Task: estimate the ML-HSE06 result for Ra3Zr2O7 (I4/mmm).
Answer: shear modulus 66 GPa

Q: What does ML-r2SCAN with HSE06 band edges give for the interface between MgPd and diamond(111) (remark: this method failed a lab check)?
A: The E_c − E_F at the interface is 4.2 eV.

Q: What does ML-r2SCAN with HSE06 band edges give for an indium dopant on a zinc site (InZn) in ZnBeGe2N4 (I-4) (remark: further charges may be stable)?
A: The (+1/0) donor level above the valence band is 3.8 eV.

Q: What does ML-HSE06 + spin-orbit coupling give for the In0.5Al0.5As/In0.6875Al0.3125As0.625P0.375 interface, pseudomorphic on InP(110) (remark: this method failed a lab check)?
A: The valence band lineup (In0.5Al0.5As measured from In0.6875Al0.3125As0.625P0.375) is 0.0 eV.